Surrogate-model predictions for possibly hypothetical materials (not calculations):

| crystal | functional | remark | formation energy per atom [eV atom⁻¹] |
|---|---|---|---|
| amorphous Si63Al29B8 oxynitride with 29% N | ML-r2SCAN+rVV10 | a learned potential made the glass | -2.36 |
| melt-quenched amorphous Al–Sb–Se (44 at.% Al, 19 at.% Sb and 37 at.% Se) | ML-r2SCAN+rVV10 | a learned potential made the glass | -0.58 |
| melt-quenched amorphous Ge–Sb–S (31 at.% Ge, 25 at.% Sb and 44 at.% S) | ML-r2SCAN+rVV10 | a learned potential made the glass | -0.12 |
| melt-quenched amorphous As–Te–Se (7 at.% As, 77 at.% Te and 16 at.% Se) | ML-r2SCAN+rVV10 | a learned potential made the glass | 0.11 |
| melt-quenched amorphous Si₀.₁₈₄C₀.₇₃₆N₀.₀₈:H (13 at.% H, mass density 1.980 g cm⁻³) | ML-r2SCAN+rVV10 | a learned potential made the glass | 0.26 |
| melt-quenched amorphous Ge₀.₄₇Nb₀.₄₁In₀.₁₂Ox | ML-r2SCAN+rVV10 | a learned potential made the glass | -2.22 |
| amorphous Fe53B27Al20 | ML-DFT-r2SCAN | a learned potential made the glass | -0.06 |
| a-W–Si (72 at.% W and 28 at.% Si) | ML-DFT-r2SCAN | a learned potential made the glass | 0.18 |
| amorphous Te57Bi35Ti8 oxide | ML-r2SCAN+rVV10 | a learned potential made the glass | -1.37 |
| melt-quenched amorphous As–Sb–S (64 at.% As, 9 at.% Sb and 27 at.% S) | ML-r2SCAN+rVV10 | a learned potential made the glass | 0.04 |
| melt-quenched amorphous Ba–Si–As (55 at.% Ba, 8 at.% Si and 37 at.% As) | ML-r2SCAN+rVV10 | a learned potential made the glass | -1.01 |
| melt-quenched amorphous Al₀.₄₇Si₀.₃₅Ca₀.₀₉B₀.₀₉Ox | ML-r2SCAN+rVV10 | a learned potential made the glass | -3.08 |